Output of a DFT surrogate for known or invented materials (not simulated directly):

When a Ta(100) contact to 1L-MoTe2 is calculated with ML-r²SCAN+rVV10, the unrelaxed W_sep is 1.9 J/m^2.

When Ra6Sr2Se3S9 in P-1 (at 300 K) is calculated with ML-r²SCAN+rVV10, the lattice thermal conductivity without isotope scattering is 1.3 W/(m K).

We ran ML-DFT-HSE06 on Fe4 Ga2 O3 Rb6 S9 in P21 and found that its predicted energy band gap is 2.7 eV.

When amorphous SiLaOxNy (Si:La = 59:41, O:N = 73:27) is calculated with ML-DFT-r2SCAN (remark: a learned potential made the glass), the predicted electronic gap counting tail states is 3.4 eV.

When the CdSSe (Se fraction 0.4375)/Ge heterojunction, pseudomorphic on Si(001) is calculated with ML-HSE06 + SOC (remark: this method failed a lab check), the Ec(Ge) - Ec(CdS0.5625Se0.4375) is 0.6 eV.

When Ti3Al25 in R-3m is calculated with ML-DFT-r2SCAN, the plasma energy is 3.7 eV.

When amorphous SiZrOxNy (Si:Zr = 67:33, O:N = 53:47) is calculated with ML-r²SCAN+rVV10 (remark: a learned potential made the glass), the volumetric mass density is 3.7 g/cc.

When CaVOSe2 in P4/mmm is calculated with ML-DFT-r2SCAN, the formation energy per atom is -1.8 eV atom⁻¹.

We ran ML-DFT-r2SCAN on Ge2 Pd15 in R-3 and found that its plasma energy is 3.4 eV.

We ran ML-r²SCAN+rVV10 on GeSi6(BH4)4F24 in R3 and found that its formation energy per atom is -2.0 eV atom⁻¹.

We ran ML-r²SCAN+rVV10 on ThSe(100)/Bi2Se3(0001) (remark: this method failed a lab check) and found that its work of separation W_sep is 1.2 J/m^2.

We ran ML-r²SCAN+rVV10 with HSE06 band edges on a TaC(100) contact to 1L-BiOBr (remark: this method failed a lab check) and found that its electron injection barrier is -0.6 eV.

We ran ML-DFT-r2SCAN on Au4Zr2Cu in Cmcm and found that its plasma energy is 3.3 eV.

We ran ML-r²SCAN+rVV10 with HSE06 band edges on P31c Si3N4(10-10) on R-3m KLaO2(0001) and found that its Ev(Si3N4) - Ev(KLaO2) is 0.1 eV.

When Ba1 Bi2 O6 Zr1 in R3 is calculated with ML-DFT-r2SCAN, the static dielectric constant κ is 35.

We ran ML-r²SCAN+rVV10 on Hg2 S7 Si2 Sr2 Te1 in P21 and found that its formation energy per atom is -1.1 eV atom⁻¹.

When a (2 2 1)-oriented surface of Fe12 Sr1 in Fm-3c is calculated with ML-DFT-r2SCAN, the work function Φ is 3.5 eV.

When Rb7Sr2Zr7CdS14F13 in P21/m is calculated with ML-r²SCAN+rVV10, the formation energy per atom is -2.7 eV atom⁻¹.

When amorphous Al47Ti29Y24 oxide is calculated with ML-DFT-r2SCAN (remark: a learned potential made the glass), the static dielectric constant ε0 is 16.

When paired La-on-Pd and Pd-on-La antisites in Ir1 La4 Pd1 in F-43m (charge: 0) is calculated with ML-DFT-r2SCAN, the total energy change on exchanging the positions of two nearby atoms is 2.1 eV.

We ran ML-r²SCAN, quasi-harmonic to first order on Ga3 Lu3 O12 Rh1 Y1 in P21/c and found that its r2SCAN-calculated average linear thermal expansivity at T = 300 K is 7 ×10⁻⁶ K⁻¹.

We ran an ML model of the study of a defect (r²SCAN, against HSE06's band edges) on Mn substituting for Ta in La2 O8 S2 Ta3 in Pnnm (remark: further charges may be stable) and found that its defect formation energy for a midgap Fermi level, minimized over the allowed atomic chemical potentials is 0.4 eV.

When amorphous Si0.06Sb0.12Te0.68S0.14 is calculated with an ML model of a learned potential, the volumetric mass density is 5.3 g/cc.

We ran ML-r²SCAN+rVV10 on BiScO3(010)/CaSnF6(01-12) (remark: this method failed a lab check) and found that its work of separation W_sep is 1.2 J/m^2.

We ran ML-r²SCAN+U on ZrSb2O6 in Cm and found that its incompressibility is 129 GPa.

We ran ML-r²SCAN+rVV10 with HSE06 band edges on P21/m Nb2Se3(10-1) on Ibam Ba2ZnBi2(010) (remark: this method failed a lab check) and found that its electron injection barrier is 0.5 eV.

When the (110) surface of BaErPt4 in F-43m is calculated with ML-DFT-r2SCAN, the work function Φ is 3.3 eV.

We ran ML-r²SCAN+rVV10 on the (2-1-14) surface of BiCdInCl6 in P-31c and found that its E_vac − E_VBM is 6.5 eV.

We ran ML-r²SCAN with hybrid band edges on 1L-MoTe2 covered by amorphous Nb2Si2O9 (remark: a learned potential made the glass; this method failed a lab check) and found that its conduction band offset (CBO, Nb2Si2O9 relative to MoTe2) is 0.2 eV.

We ran an ML model of the study of adsorption in HSE06 (starting from r²SCAN's structures) on a (0001)-oriented surface of C2 Ta3 in P-3m1 and found that its fluorine adsorption energy calculated with the HSE06 hybrid functional is -2.3 eV.

When Hf1 N2 Zr3 in Fmmm is calculated with ML-DFT-r2SCAN, the plasma energy is 3.2 eV.

We ran ML-r²SCAN+rVV10 on Hf(0001) on YOF(0001) (rhombohedral oxyfluoride structure) (remark: this method failed a lab check) and found that its work of separation W_sep is 0.8 J/m^2.